formula	symmetry	functional	sunlight absorbed by an opaque piece [%]
rhombohedral vanadium selenide (V3Se4)	R-3m	ML-r²SCAN+rVV10	64.9